ML-r²SCAN+rVV10 predicts that La3Au2As4 (C2/m) has a permittivity at 633 nm (ε2) of 15.4.